# Predictions of a model fitted to DFT for known or invented materials (not simulated directly)

Ni(H2VO4)2·2H2O (P21/c) was studied in ML-HSE06, where its high-frequency dielectric constant equals 3.09. Na3Cu3O4 (R-3c) (at 300 K) was studied in ML-r2SCAN+U, where its isotopically pure lattice thermal conductivity equals 4.0 W/mK. Within ML-r2SCAN, Y3Pt2Si4 (C2/m) is found to have an estimated Eg of 0.00 eV. Within ML-HSE06, B replacing Zn in zinc-blende ZnO (remark: further charges may be stable) is found to have a trap level Et − Ev (0/1+) of 2.40 eV. Zn3In2Se6 (P3m1) was studied in ML-r2SCAN+rVV10, where its plasma frequency ωp equals 0.78 eV. Within ML-r2SCAN with HSE06's shift, amorphous Hf0.78Mg0.16Sc0.06Ox (remark: a learned potential made the glass; this method failed a lab check) is found to have an estimated band gap energy by the Tauc method of 5.54 eV. Si/Ge0.9375Sn0.0625 on Ge0.9375Sn0.0625(110) was studied in ML-HSE06 with spin–orbit coupling (remark: this method failed a lab check), where its valence band offset of Si with respect to Ge0.9375Sn0.0625 equals -0.61 eV. Within ML-r2SCAN+rVV10, amorphous Se0.52Ge0.28P0.2 (remark: a learned potential made the glass) is found to have a Young's modulus of 21.8 GPa. Within ML-r2SCAN+rVV10, the (111) surface of Zn4Te3O10 (P2/m) is found to have a γ_surf of 0.68 J/m2. BaHf(PO4)2 (C2/m) was studied in ML-r2SCAN, where its bulk elastic modulus equals 58 GPa. Within ML-HSE06, Li2CeYTe4 (P2/c) is found to have an estimated Eg of 1.94 eV. Li2NiSi (P63/mmc) was studied in ML-r2SCAN, where its bulk elastic modulus equals 66 GPa. Within ML-r2SCAN, amorphous aluminum boron oxynitride (Al0.77B0.23O1.128N0.248) (remark: a learned potential made the glass) is found to have a low-frequency dielectric constant of 7.8. Within ML-r2SCAN+rVV10, Fm-3m Co(111) on P63/mmc LiNbO2(0001), fit 2 (remark: this method failed a lab check) is found to have a work of separation of 0.97 J/m2. Within ML-r2SCAN, a film of Ti3Sn on amorphous HfSiO4 (remark: a learned potential made the glass; this method failed a lab check) is found to have an effective work function (EWF) of 4.06 eV. Within ML-HSE06, a substitutional bromine dopant (Br(Se)) in Se (P3121) (remark: further charges may be stable) is found to have a trap level Et − Ev (0/1+) of 0.62 eV.